Br₅ClCs₂U (#107) by ML-r²SCAN+U => valence-band hole effective mass 13.0 mₑ
Zn3SnO5 (Pmc21) by ML-r2SCAN meta-GGA => effective mass of electrons 0.230 mₑ
BiS₃Sb (#14) by ML-r²SCAN+rVV10 => bulk elastic modulus 23.2 GPa
TlNiPu2S4 (P-4m2), Tl and S on each other's sites, charge: 0 by ML-r²SCAN+rVV10 => defect formation energy E_form of a closely spaced antisite pair 3.28 eV
Fe₄NNi₄(103) surface (#139) by ML-r2SCAN meta-GGA => surface energy per unit area 2.11 J m-2
monolayer PtTe2 on Cd(0001) by ML-r²SCAN+rVV10 with HSE06 band edges (remark: this method failed a lab check) => barrier height Φ_Bn 0.54 eV
P63/mmc Ti2GaN(0001) on P21/c La2Si2O7(001) by ML-r²SCAN+rVV10 (remark: this method failed a lab check) => work of separation per unit area 1.95 J m-2
NaS₂Tb(10-14) surface (#166) by ML-r2SCAN meta-GGA (remark: 4f levels left out) => valence band maximum below the vacuum level 5.36 eV
MgPt₂ (#164) by ML-r²SCAN+rVV10 => plasma energy 6.00 eV
amorphous Sn31Ge7S47Te15 by ML-r²SCAN with HSE06's shift (remark: a learned potential made the glass; this method failed a lab check) => predicted Tauc optical gap 1.03 eV
film of Mg₂Si (111) on BaTe₃ (100) by ML-r²SCAN+rVV10 (remark: this method failed a lab check) => work of separation per unit area 0.68 J m-2
In₂MoO₁₂Rb₂V₂(010) surface (#9) by ML-r2SCAN meta-GGA => surface energy per unit area 0.62 J m-2
Fm-3m NaF(100) on Fd-3m MgIn2S4(100), fit 2 by ML-r²SCAN+rVV10 (remark: this method failed a lab check) => work of separation per unit area 0.25 J m-2
amorphous S-As (41 at.% As, balance S) by an ML model of a learned potential => density (d) 2.99 g/cc
amorphous Nb0.7Sn0.3O2.05 on monolayer WSe2 by ML-r²SCAN with hybrid band edges (remark: a learned potential made the glass; this method failed a lab check) => electron barrier height -0.41 eV
Ga₂S₃SbTe₃Y₃(010) surface (#25) by ML-r2SCAN meta-GGA => valence band maximum below the vacuum level 5.17 eV